Machine-learning estimates for materials that may not exist (not calculations):

La₅TcSn₂ (space group Ibam) by ML-r²SCAN+rVV10 → estimated band-gap energy 0.00 eV
Pd₂Au₁₃ (space group P1̄) by ML-r²SCAN → estimated band-gap energy 0.00 eV
La₂Au₂Ga₃ (space group C2/m) by ML-r²SCAN → estimated band-gap energy 0.00 eV
Ni5SnAl (space group I41/amd) by ML-r²SCAN+rVV10 → estimated band-gap energy 0.00 eV
NbMo₂Mg (space group I4mm) by ML-r²SCAN → estimated band-gap energy 0.00 eV
HfZrZn (space group P3̄) by ML-PBEsol → estimated band-gap energy 0.00 eV
YCoPd₂Ga₄ (space group R3̄m) by ML-r²SCAN → estimated band-gap energy 0.00 eV
La₅CuS₈ (space group P6₃/mmc) by ML-r²SCAN+rVV10 → estimated band-gap energy 1.49 eV
Au5GeSb4 (space group I4/mmm) by ML-r²SCAN → estimated band-gap energy 0.00 eV
KBr₂Cl (space group Cm) by ML-r²SCAN+rVV10 → estimated band-gap energy 2.10 eV
Zr₄InSnSbO₁₄ (space group P321) by ML-r²SCAN+rVV10 → estimated band-gap energy 3.70 eV
Ce₃W (space group P2₁/m) by ML-r²SCAN → estimated band-gap energy 0.00 eV